## monoclinic As3BeSiY (Cc)
ML-r2SCAN results
E_form: -0.61 eV/atom

## monoclinic C14H8CuN8 (Cc)
ML-r2SCAN+rVV10 results
E_form: 0.17 eV/atom

## K5AuP2 (P63/mmc), (20-21) surface, from the bulk band edges
ML-r2SCAN+rVV10 results
ionisation energy: 1.97 eV

## amorphous Zr77Ba23 oxide
ML-r2SCAN with HSE06's shift results
remark: a learned potential made the glass; this method failed a lab check
estimated Tauc optical gap: 5.23 eV

## orthorhombic Ba8O12RhTi (Fmm2)
ML-PBEsol+U results
static εr: 26.5

## Mg (Fm-3m), dilute Ag solute
ML-r2SCAN results
solution enthalpy referenced to the pure solute element: -0.18 eV

## amorphous Zr70Hf19B11 oxynitride with 8% N
ML-r2SCAN+rVV10 results
remark: a learned potential made the glass
formation energy: -3.40 eV/atom

## MgTa2O6 (C2/m)
ML-HSE06 results
estimated energy gap: 5.60 eV

## a-Sc0.9Si0.1O1.13N0.28/GaN stack
ML-r2SCAN with hybrid band edges results
remark: a learned potential made the glass; this method failed a lab check
ΔEc (Sc0.9Si0.1O1.13N0.28 relative to GaN): 1.56 eV

## La3O2(O2)3 (Cm)
ML-r2SCAN results
ion-clamped dielectric constant (r²SCAN): 5.12

## triclinic BeCs2F8Rb2Zn (P-1)
ML-r2SCAN results
remark: without LO-TO splitting
highest-frequency Γ mode without LO–TO splitting: 761 cm⁻¹

## cubic Ac2BrMgO5Y (P213)
ML-r2SCAN+rVV10 results
estimated energy gap: 4.44 eV

## a-HfTiZrYOx (Hf:Ti:Zr:Y = 29:29:24:18)
ML-r2SCAN with HSE06's shift results
remark: a learned potential made the glass; this method failed a lab check
estimated Tauc optical gap: 4.41 eV

## Ir2VHf3 (P4/mmm)
ML-r2SCAN results
elastic shear modulus: 76 GPa

## trigonal CPt (P312), C_i migration, path: the easiest
ML-r2SCAN on a learned potential's paths results
migration barrier: 0.96 eV

## triclinic LiN12NpSc2Si6 (P-1)
ML-r2SCAN results
electron effective mass: 12.1 m_e

## Y2SbTe2 homobilayer
ML-r2SCAN+rVV10 results
remark: this method failed a lab check
reversible work of separation per unit interface area: 0.323 J m-2

## Ca6ZrCd12Sn2O24 (P1), Cd and Sn on each other's sites, charge: 0
ML-r2SCAN results
formation energy of a pair of neighbouring anti-site defects: 0.37 eV

## wurtzite-stannite Cu2MgS4Si, Cu antisite on the Mg site (Cu_Mg)
ML-r2SCAN with HSE06 band edges results
remark: further charges may be stable
transition level ε(0/-1) measured from the VBM: 0.30 eV

## monolayer ZrSe2 on Ir(110)
ML-r2SCAN+rVV10 with HSE06 band edges results
remark: this method failed a lab check
Schottky barrier Φn: 0.48 eV

## monolayer ZrS3 on Ag(100)
ML-r2SCAN+rVV10 with HSE06 band edges results
remark: this method failed a lab check
Schottky barrier Φn: 0.09 eV

## a-TiZrBiOx (Ti:Zr:Bi = 52:45:3)
ML-r2SCAN with HSE06's shift results
remark: a learned potential made the glass; this method failed a lab check
estimated Tauc optical gap: 4.13 eV

## SrCa2Ta2SnO9 (Cm), interstitial O
ML-HSE06 results
remark: further charges may be stable
transition level ε(+1/0) measured from the VBM: 0.41 eV

## trigonal Al2GdGe2 (P-3m1), (0001) slab
ML-r2SCAN results
γ_surf: 0.82 J m-2